Estimated by a model fitted to DFT

estimated r2SCAN+rVV10 run on I4/mcm Mo2B(001) on F-43m BeTe(100) (remark: this method failed a lab check: work of separation) finished: interface separation energy = 2.7 J/m²
estimated r2SCAN+rVV10 run on film of cubic Co2FeAl(111) on hexagonal PtSb(10-11) finished: interface separation energy = 3.3 J/m²
estimated r2SCAN+rVV10 run on I4/mcm Ni2B(110) on P63/mcm Zr5Al3C(0001) finished: interface separation energy = 4.3 J/m²
estimated r2SCAN+rVV10 run on film of cubic NbRh3(100) on tetragonal Cu2CdSiTe4(001) (remark: this method failed a lab check: work of separation) finished: interface separation energy = 2.5 J/m²
estimated r2SCAN+rVV10 run on P63/mmc Ti3SiC2(0001) on P6/mmm ThNi2(0001) finished: interface separation energy = 5.2 J/m²
estimated r2SCAN+rVV10 run on RuAl(110) on Y-ended YB2(0001) (aluminium diboride structure) (remark: this method has passed no lab check, and failed one on pairs that react) finished: work of interfacial separation per unit area = 3.4 J/m²
estimated r2SCAN+rVV10 run on Fm-3m SrF2(110) on Fm-3m PbS(110) finished: interface separation energy = 0.6 J/m²
estimated r2SCAN+rVV10 run on Pm-3m HoRh(111) on Im-3m Ta(100) finished: interface separation energy = 4.3 J/m²
estimated r2SCAN+rVV10 run on film of orthorhombic CoGe2(201) on orthorhombic Sr2Nb2O7(010) (remark: this method failed a lab check: work of separation) finished: interface separation energy = 0.6 J/m²
estimated r2SCAN+rVV10 run on film of cubic LaPb3(110) on cubic BeS(100) (remark: this method failed a lab check: work of separation) finished: interface separation energy = 1 J/m²
estimated r2SCAN+rVV10 run on film of cubic CoSi2(110) on cubic Gd2Ti2O7(110) (remark: this method failed a lab check: work of separation) finished: interface separation energy = 1.1 J/m²
estimated r2SCAN+rVV10 run on film of cubic YbPd(111) on rhombohedral KNO3(11-20) (remark: this method failed a lab check: work of separation) finished: interface separation energy = 1.2 J/m²
estimated r2SCAN+rVV10 run on film of tetragonal Cu2ZnSnS4(100) on tetragonal BaWO4(001) finished: interface separation energy = 0.4 J/m²
estimated r2SCAN+rVV10 run on film of tetragonal Ni3P(110) on cubic YNi2(110) finished: interface separation energy = 3.5 J/m²
estimated r2SCAN+rVV10 run on film of tetragonal Pt2Si(100) on cubic CaS(100) (remark: this method failed a lab check: work of separation) finished: interface separation energy = 1 J/m²
estimated r2SCAN+rVV10 run on film of hexagonal WN(0001) on cubic Ca3BiN(110) (remark: this method failed a lab check: work of separation) finished: interface separation energy = 2.5 J/m²
estimated r2SCAN+rVV10 run on film of cubic Mo(100) on monoclinic LuNbO4(110) (remark: this method failed a lab check: work of separation) finished: interface separation energy = 1.6 J/m²
estimated r2SCAN+rVV10 run on film of cubic Yb(111) on rhombohedral LiPb(10-11) finished: interface separation energy = 1.7 J/m²
estimated r2SCAN+rVV10 run on film of cubic TmAu(110) on tetragonal Nd2O2Te(103) (remark: this method failed a lab check: work of separation) finished: interface separation energy = 1.4 J/m²
estimated r2SCAN+rVV10 run on Im-3m W(110) on Pnma Ca2Ge(100) (remark: this method failed a lab check: work of separation) finished: interface separation energy = 1.3 J/m²
estimated r2SCAN+rVV10 run on I41/a BaAu2O4(100) on Pnnm RuAs2(010) finished: interface separation energy = 2.3 J/m²
estimated r2SCAN+rVV10 run on P4/nmm CuMnAs(100) on Immm Li2PdO2(001) (remark: this method failed a lab check: work of separation) finished: interface separation energy = 1.1 J/m²
estimated r2SCAN+rVV10 run on film of tetragonal BaTiO3(100) on cubic HgF2(110) finished: interface separation energy = 1.5 J/m²
estimated r2SCAN+rVV10 run on Pbcn Mo2C(010) on I4/mmm NbPd3(101) finished: interface separation energy = 5.3 J/m²
estimated r2SCAN+rVV10 run on film of cubic La2Zr2O7(110) on orthorhombic Au2O3(010) finished: interface separation energy = 1.7 J/m²
estimated r2SCAN+rVV10 run on P21/c XeF3(10-1) on F-43m InP(111)B finished: interface separation energy = 2.2 J/m²
estimated r2SCAN+rVV10 run on film of cubic TbMg(111) on hexagonal Be(0001) finished: interface separation energy = 2.3 J/m²
estimated r2SCAN+rVV10 run on Pt(111) deposited on Zr-terminated SrZrO3(101) (remark: this method failed a lab check: a work of adhesion's change between two substrates) finished: work of interfacial separation per unit area = 1.4 J/m²
estimated r2SCAN+rVV10 run on Ni(111) deposited on Mo-terminated Mo3Si(001) (remark: this method has passed no lab check, and failed one on pairs that react) finished: work of interfacial separation per unit area = 3.9 J/m²
estimated r2SCAN+rVV10 run on film of tetragonal MoO2(101) on orthorhombic ZrSi(001) finished: interface separation energy = 3 J/m²
estimated r2SCAN+rVV10 run on Pm-3m CuAu3(100) on I4/mcm Ta2B(001) finished: interface separation energy = 4.6 J/m²
estimated r2SCAN+rVV10 run on film of monoclinic Sr2Ru3O10(10-1) on cubic KF(100) (remark: this method failed a lab check: work of separation) finished: interface separation energy = 0.5 J/m²